# A fitted model's guesses for materials that may not exist

Calculations on an amorphous SiO2/HfO2 gate stack with 50% Ac–50% Ti oxide dipole layer with ML-r2SCAN meta-GGA (remark: a learned potential made the glass; this method failed a lab check; the HfO2 is largely crystalline) yield a Vth shift of -0.376 V.
Calculations on an amorphous SiO2/HfO2 gate stack with 50% Nd–50% W oxide dipole layer with ML-r2SCAN meta-GGA (remark: a learned potential made the glass; this method failed a lab check; the HfO2 is largely crystalline) yield a Vth shift of -0.352 V.
With ML-r2SCAN meta-GGA, we obtain for an amorphous SiO2/HfO2 gate stack with 75% Sc–25% Sm oxide dipole layer (remark: a learned potential made the glass; this method failed a lab check; the HfO2 is largely crystalline) a Vth shift of -0.225 V.
With ML-r2SCAN meta-GGA, we obtain for amorphous SiO2/HfO2 with an oxide layer of 75% Mg and 25% Pr (remark: a learned potential made the glass; this method failed a lab check; the HfO2 is largely crystalline) a Vth shift of -0.435 V.
With ML-r2SCAN meta-GGA, we obtain for amorphous SiO2/HfO2 with an oxide layer of 75% Ga and 25% In (remark: a learned potential made the glass; this method failed a lab check; the HfO2 is largely crystalline) a Vth shift of 0.047 V.
With ML-r2SCAN meta-GGA, we obtain for amorphous SiO2/HfO2 with an oxide layer of 75% Al and 25% Mg (remark: a learned potential made the glass; this method failed a lab check; the HfO2 is largely crystalline) a Vth shift of 0.013 V.
Calculations on amorphous SiO2/HfO2 with an oxide layer of V, at 3.6×10¹⁴ cations/cm² with ML-r2SCAN meta-GGA (remark: a learned potential made the glass; this method failed a lab check; the HfO2 is largely crystalline) yield a Vth shift of -0.233 V.
With ML-r2SCAN meta-GGA, we obtain for an amorphous SiO2/HfO2 gate stack with 75% Cs–25% Sc oxide dipole layer (remark: a learned potential made the glass; this method failed a lab check; the HfO2 is largely crystalline) a Vth shift of -1.746 V.
Calculations on an amorphous SiO2/HfO2 gate stack with 75% Be–25% Th oxide dipole layer with ML-r2SCAN meta-GGA (remark: a learned potential made the glass; this method failed a lab check; the HfO2 is largely crystalline) yield a Vth shift of -0.070 V.
Calculations on an amorphous SiO2/HfO2 gate stack with 75% Dy–25% Tc oxide dipole layer with ML-r2SCAN meta-GGA (remark: a learned potential made the glass; this method failed a lab check; the HfO2 is largely crystalline) yield a Vth shift of -0.334 V.
Calculations on an amorphous SiO2/HfO2 gate stack with 75% Ac–25% Lu oxide dipole layer with ML-r2SCAN meta-GGA (remark: a learned potential made the glass; this method failed a lab check; the HfO2 is largely crystalline) yield a Vth shift of -0.511 V.
With ML-r2SCAN meta-GGA, we obtain for an amorphous SiO2/HfO2 gate stack with 50% In–50% Y oxide dipole layer (remark: a learned potential made the glass; this method failed a lab check; the HfO2 is largely crystalline) a Vth shift of -0.263 V.
With ML-r2SCAN meta-GGA, we obtain for a-SiO2/a-HfO2 (Al oxide layer) (remark: a learned potential made the glass; this method failed a lab check; the HfO2 is largely crystalline) a Vth shift of 0.200 V.
With ML-r2SCAN meta-GGA, we obtain for amorphous SiO2/HfO2 with an oxide layer of 75% Po and 25% Nb (remark: a learned potential made the glass; this method failed a lab check; the HfO2 is largely crystalline) a Vth shift of -0.855 V.
With ML-r2SCAN meta-GGA, we obtain for an amorphous SiO2/HfO2 gate stack with 50% Rb–50% Ti oxide dipole layer (remark: a learned potential made the glass; this method failed a lab check; the HfO2 is largely crystalline) a Vth shift of -1.126 V.
With ML-r2SCAN meta-GGA, we obtain for an amorphous SiO2/HfO2 gate stack with 75% Pa–25% Ti oxide dipole layer (remark: a learned potential made the glass; this method failed a lab check; the HfO2 is largely crystalline) a Vth shift of -0.179 V.
Calculations on an amorphous SiO2/HfO2 gate stack with 75% Ho–25% C oxide dipole layer with ML-r2SCAN meta-GGA (remark: a learned potential made the glass; this method failed a lab check; the HfO2 is largely crystalline) yield a Vth shift of -0.350 V.
Calculations on an amorphous SiO2/HfO2 gate stack with 75% Ga–25% Ce oxide dipole layer with ML-r2SCAN meta-GGA (remark: a learned potential made the glass; this method failed a lab check; the HfO2 is largely crystalline) yield a Vth shift of -0.109 V.
Calculations on an amorphous SiO2/HfO2 gate stack with 50% Ag–50% Ho oxide dipole layer with ML-r2SCAN meta-GGA (remark: a learned potential made the glass; this method failed a lab check; the HfO2 is largely crystalline) yield a Vth shift of -0.828 V.
With ML-r2SCAN meta-GGA, we obtain for an amorphous SiO2/HfO2 gate stack with 75% Po–25% Sc oxide dipole layer (remark: a learned potential made the glass; this method failed a lab check; the HfO2 is largely crystalline) a Vth shift of -0.777 V.
Calculations on an amorphous SiO2/HfO2 gate stack with 75% La–25% Pm oxide dipole layer with ML-r2SCAN meta-GGA (remark: a learned potential made the glass; this method failed a lab check; the HfO2 is largely crystalline) yield a Vth shift of -0.626 V.
Calculations on an amorphous SiO2/HfO2 gate stack with 75% Pm–25% W oxide dipole layer with ML-r2SCAN meta-GGA (remark: a learned potential made the glass; this method failed a lab check; the HfO2 is largely crystalline) yield a Vth shift of -0.403 V.
Calculations on a-SiO2/a-HfO2 (Tl oxide layer) with ML-r2SCAN meta-GGA (remark: a learned potential made the glass; this method failed a lab check; the HfO2 is largely crystalline) yield a Vth shift of -1.157 V.
Calculations on an amorphous SiO2/HfO2 gate stack with 75% Ag–25% V oxide dipole layer with ML-r2SCAN meta-GGA (remark: a learned potential made the glass; this method failed a lab check; the HfO2 is largely crystalline) yield a Vth shift of -0.843 V.
With ML-r2SCAN meta-GGA, we obtain for an amorphous SiO2/HfO2 gate stack with 75% Li–25% Tl oxide dipole layer (remark: a learned potential made the glass; this method failed a lab check; the HfO2 is largely crystalline) a Vth shift of -1.044 V.
Calculations on an amorphous SiO2/HfO2 gate stack with 75% La–25% Ce oxide dipole layer with ML-r2SCAN meta-GGA (remark: a learned potential made the glass; this method failed a lab check; the HfO2 is largely crystalline) yield a Vth shift of -0.578 V.
Calculations on the a-SiO2/a-HfO2 interface with Ge–Li oxide interlayer (cation ratio 50:50, total cation dose 3.6×10¹⁴ cm⁻²) with ML-r2SCAN meta-GGA (remark: a learned potential made the glass; this method failed a lab check; the HfO2 is largely crystalline) yield a Vth shift of -0.546 V.
Calculations on a-SiO2/a-HfO2 (B oxide layer) with ML-r2SCAN meta-GGA (remark: a learned potential made the glass; this method failed a lab check; the HfO2 is largely crystalline) yield a Vth shift of -0.140 V.
Calculations on amorphous SiO2/HfO2 with an oxide layer of 75% Nb and 25% Cs with ML-r2SCAN meta-GGA (remark: a learned potential made the glass; this method failed a lab check; the HfO2 is largely crystalline) yield a Vth shift of -0.782 V.
With ML-r2SCAN meta-GGA, we obtain for an amorphous SiO2/HfO2 gate stack with 75% Sm–25% P oxide dipole layer (remark: a learned potential made the glass; this method failed a lab check; the HfO2 is largely crystalline) a Vth shift of -0.427 V.
With ML-r2SCAN meta-GGA, we obtain for amorphous SiO2/HfO2 with an oxide layer of 75% B and 25% Pa (remark: a learned potential made the glass; this method failed a lab check; the HfO2 is largely crystalline) a Vth shift of -0.219 V.
Calculations on the a-SiO2/a-HfO2 interface with Dy–In oxide interlayer (cation ratio 50:50, total cation dose 10.9×10¹⁴ cm⁻²) with ML-r2SCAN meta-GGA (remark: a learned potential made the glass; this method failed a lab check; the HfO2 is largely crystalline) yield a Vth shift of -0.249 V.